{"compound": "a-Te₀.₆₉Se₀.₂₇Ge₀.₀₄", "method": "ML-r2SCAN with HSE06's shift", "remark": "a learned potential made the glass; this method failed a lab check", "predicted Tauc optical gap [eV]": 0.61}
{"compound": "Te₂SeO₇", "space_group": "Pmn2₁", "method": "ML-r2SCAN+D4", "remark": "without LO-TO splitting", "highest Γ-point phonon frequency [cm^-1]": 937}
{"compound": "ordered Ge₀.₅Si₀.₅As", "space_group": "Pm", "system": "C on the As site (C_As), under the most favorable growth conditions for the defect", "method": "ML-r2SCAN+rVV10 with HSE06 band edges", "remark": "further charges may be stable", "energy of defect formation with the Fermi level at the gap centre [eV]": 2.11}
{"compound": "CuAl2 on Si(110)", "method": "ML-r2SCAN with HSE06 band edges", "remark": "this method failed a lab check", "electron barrier height [eV]": 0.62}
{"compound": "Ba₆Al₂TeO₁₂", "space_group": "Fmmm", "method": "ML-r2SCAN+rVV10", "average electron effective mass [m_0]": 0.71}
{"compound": "Sc₄TeSe₄", "space_group": "I4/m", "method": "ML-DFT (PBEsol)", "shear elastic modulus [GPa]": 40.8}
{"compound": "Y₅C₂Te₃(101̄0) surface", "space_group": "P6₃/mmc", "method": "ML-DFT (PBEsol)", "specific surface energy [J/m^2]": 0.79}
{"compound": "AgP₂O₆", "space_group": "Cmcm", "method": "ML-DFT (r2SCAN)", "average electron effective mass [m_0]": 3.3}